Estimated by a model fitted to DFT

formula & system & theory & remark & result \\
\hline
4H-SiC & F on C's site next to Zr on C's site & surrogate HSE06 & - & binding energy of the complex formed via F_C(+2) + Zr_C(+1) → F_C–Zr_C(+3) 1.24 eV \\
monoclinic HfO2 & nearest-neighbour pair of the Y_Hf substitutional defect and a vacancy on the Hf sublattice & surrogate HSE06 & shallow levels aren't counted & location of ε(-1/-3) above the valence band edge 2.16 eV \\